Properties predicted by machine learning for possibly hypothetical materials (not calculations).

* palmierite (lead potassium sulfate), Al_Pb: ML-r2SCAN with HSE06 band edges (remark: further charges may be stable) transition level above valence band (0/-1) 4.83 eV
* AgGaPdPt in P4mm: ML-r²SCAN bulk modulus 163 GPa